Machine-learning estimates, not calculations

CoAl (110) coating on B-terminated aluminium diboride-type TiB2 (0001) by surrogate r²SCAN+rVV10 (remark: this method has passed no lab check, and failed one on pairs that react) => work of separation W_sep 4.6 J m-2
SiO2 (101) (P41212) grown on rhombohedral MnTiO3 (0001) by surrogate r²SCAN+rVV10 => work of separation W_sep 1.9 J m-2
hexagonal SrAg5 (0001) grown on H-phase Ti2AlN (0001) by surrogate r²SCAN+rVV10 => work of separation W_sep 3.1 J m-2
hexagonal YB2 (11-20) grown on cubic HgF2 (100) by surrogate r²SCAN+rVV10 (remark: this method failed a lab check: work of separation) => work of separation W_sep 4.2 J m-2
B2 LiTl (100) grown on orthorhombic CaAg (010) by surrogate r²SCAN+rVV10 => work of separation W_sep 1.2 J m-2
orthorhombic HfSi2 (010) grown on bcc Cr (111) by surrogate r²SCAN+rVV10 => work of separation W_sep 4.2 J m-2
rhombohedral B13C2 (01-15) grown on rhombohedral PdCoO2 (01-12) by surrogate r²SCAN+rVV10 => work of separation W_sep 3.1 J m-2
hexagonal La (0001) grown on hexagonal Ru (0001) by surrogate r²SCAN+rVV10 => work of separation W_sep 3.7 J m-2
Pm-3m ScPt3(100) on P63/mmc NiSb(10-11) by surrogate r²SCAN+rVV10 => work of separation W_sep 3.3 J m-2
Pm-3m MgAg(100) on Pm-3m HoTl(110) by surrogate r²SCAN+rVV10 => work of separation W_sep 1.9 J m-2
tetragonal Si3Ge (110) [diamond structure (100)] grown on tetragonal ZnSiAs2 (100) by surrogate r²SCAN+rVV10 => work of separation W_sep 1.5 J m-2
I4/mmm SrGa4(101) on I41/amd YSi2(001) by surrogate r²SCAN+rVV10 => work of separation W_sep 1.7 J m-2
Fm-3m Rh(111) on P-3m1 BaMg2Bi2(10-11) by surrogate r²SCAN+rVV10 (remark: this method failed a lab check: work of separation) => work of separation W_sep 2 J m-2
hexagonal Ho (10-11) grown on cubic La (111) by surrogate r²SCAN+rVV10 => work of separation W_sep 2 J m-2
trigonal BaMg2As2 (0001) grown on rhombohedral KHoS2 (0001) by surrogate r²SCAN+rVV10 => work of separation W_sep 0.3 J m-2
tetragonal BaNb4O6 (001) grown on orthorhombic Sr3P4 (100) by surrogate r²SCAN+rVV10 (remark: this method failed a lab check: work of separation) => work of separation W_sep 0.7 J m-2